A fitted model's guesses for materials that may not exist (not first-principles results):

ML-r²SCAN+rVV10 run on amorphous N57Si23La20 oxide (remark: a learned potential made the glass) finished: ΔE_f = -2.16 eV/atom